Task: estimate the ML-r²SCAN+rVV10 result for NpAlSCl5O [C2/c, No. 15] (at T = 300 K).
Answer: isotopically pure lattice thermal conductivity 1.1 W/(m K)

Q: What does ML-r2SCAN give for the (001) facet of SrAg2SnS4 [I222, No. 23] (from the bulk band edges)?
A: The ionization energy is 4.9 eV.

Q: What does ML-r²SCAN+rVV10 give for PdCoO2(01-12)/Bi2MoO6(100) (remark: this method failed a lab check)?
A: The work of separation is 1.1 J/m².

Q: What does ML-r2SCAN give for amorphous SiO2/HfO2 with a mixed-oxide dipole layer (50% Nd, 50% P) (remark: a learned potential made the glass; this method failed a lab check; the HfO2 is largely crystalline)?
A: The threshold shift is -0.44 V.

Task: estimate the ML-r²SCAN with HSE06 band edges result for the ReSi/Ga2AsP(110) interface (remark: this method failed a lab check).
Answer: electron barrier 1.0 eV

Q: What does ML-r²SCAN+rVV10 with HSE06 band edges give for P63/mmc C(0001) on Pmc21 AlGaN2(100) [wurtzite (11-20)] (remark: this method failed a lab check)?
A: The electron barrier is 2.4 eV.

Q: What does ML-HSE06+SOC give for the junction between Ga0.625Al0.375Sb and In0.125Al0.25Ga0.625As0.125Sb0.875, strained to AlP0.0625Sb0.9375 (001) (remark: this method failed a lab check)?
A: The electron barrier from the first layer into the second is -0.3 eV.

Q: What does ML-r²SCAN+rVV10 with HSE06 band edges give for BeS(110) covered by BaTe(100)?
A: The valence offset (film less substrate) is 1.7 eV.

Q: What does ML-HSE06+SOC give for the junction between MgS0.125Se0.0625Te0.8125 and Cd0.6875Hg0.3125Te, strained to CdTe (110) (remark: this method failed a lab check)?
A: The electron barrier from the first layer into the second is -1.0 eV.

Task: estimate the ML-r2SCAN result for Ba6ZrO8 [C2/m].
Answer: electronic permittivity 3.9

Task: estimate the ML-r2SCAN result for the (10-10) facet of Pa2Se [P6_3/mmc, No. 194].
Answer: surface energy 1.2 J/m2

Q: What does ML-r2SCAN give for KGaSiO4 [P2_1/c, No. 14]?
A: The hole mass is 8 m_e.

Q: What does ML-HSE06 give for O substituting for P (O_{P}) in zinc diphosphide [P4_32_12, No. 96] (remark: further charges may be stable)?
A: The transition level above valence band (0/-1) is 1.3 eV.

Q: What does ML-r²SCAN with HSE06 band edges give for a Hg self-interstitial (Hg_{i}) in HgIn2O4 [Fd-3m, No. 227] (in the growth regime where the defect forms most readily) (remark: further charges may be stable)?
A: The formation energy with Fermi level in mid gap is 0.4 eV.

Q: What does ML-r²SCAN with hybrid band edges give for amorphous Al0.9Cu0.1O1.45 on GaN (remark: a learned potential made the glass; this method failed a lab check)?
A: The electron barrier is 2.3 eV.

Task: estimate the ML-PBEsol result for SrCa3CdO5 [C2, No. 5].
Answer: electronic permittivity 4.2

Task: estimate the ML model of the study of a defect (r²SCAN, against HSE06's band edges) result for Co in an interstitial position (Co_{i}) in YLaO3 [Ibca, No. 73] (remark: further charges may be stable).
Answer: defect's formation energy in mid-gap, under the growth that favours it 2.1 eV

Q: What does ML-r²SCAN+rVV10 give for amorphous Sb65Se35 (remark: a learned potential made the glass)?
A: The Young's modulus is 26 GPa.

Task: estimate the ML-r2SCAN result for amorphous Zr41Al30P29 (remark: a learned potential made the glass).
Answer: density 4.9 g/cm³

Task: estimate the ML-r2SCAN result for the Pt host with Y solute at T = 600 K.
Answer: free energy of segregation to grain boundaries -0.7 eV

Task: estimate the ML-HSE06+SOC result for the junction between Mg0.8125Cd0.1875S and In0.1875Al0.5Ga0.3125As, strained to GaAs (001) (remark: this method failed a lab check).
Answer: hole barrier from the first layer into the second -2.1 eV

Q: What does ML-r²SCAN+rVV10 give for I-42d CdSiAs2(101) on I4/mmm Dy2O2Te(101) (remark: this method failed a lab check)?
A: The work of separation is 0.6 J/m².

Q: What does ML-r²SCAN+U give for La2(PO4)F [C2/c, No. 15]?
A: The hole mass is 4 m_e.

Q: What does ML-r2SCAN give for crystalline Hf3Ag on amorphous Al2O3 with 7 O/nm² between them (remark: a learned potential made the glass)?
A: The unrelaxed work of separation is 2.9 J/m².

Task: estimate the ML-HSE06+SOC result for the junction between In0.4375Al0.25Ga0.3125As0.4375Sb0.5625 and In0.0625Al0.9375As0.5Sb0.5, strained to In0.25Al0.75Sb (001) (remark: this method failed a lab check).
Answer: electron barrier from the first layer into the second 0.5 eV

Task: estimate the ML-r2SCAN result for ReSi9P11Rh2 [P1, No. 1].
Answer: shear modulus 92 GPa

Q: What does ML-HSE06+SOC give for the junction between In0.3125Ga0.6875As0.1875Sb0.8125 and Al0.4375Ga0.5625As0.125Sb0.875, strained to GaSb (110) (remark: this method failed a lab check)?
A: The hole barrier from the first layer into the second is 0.2 eV.

Task: estimate the ML model of a dielectric-dependent hybrid+SOC result for the junction between SrHf0.75Zr0.25O3 and PbHfO3, strained to PrScO3 (001) (remark: this method failed a lab check).
Answer: hole barrier from the first layer into the second -1.3 eV

Q: What does ML-r2SCAN give for HfNb3Ru8 [P-3m1, No. 164]?
A: The formation energy is -0.2 eV/atom.

Q: What does ML-r²SCAN+rVV10 with HSE06 band edges give for Cs2S3(010) covered by ZnSb(100)?
A: The valence offset (film less substrate) is 0.7 eV.

Task: estimate the ML-r2SCAN result for the Co–La antisite pair in LaCoIn [C2/m, No. 12] (charge: 0).
Answer: energy to exchange two nearby atoms 2.9 eV

Task: estimate the ML-r2SCAN result for amorphous 75MgO·22.5Al2O3·2.5Ta2O5 (remark: a learned potential made the glass).
Answer: formation energy -2.9 eV/atom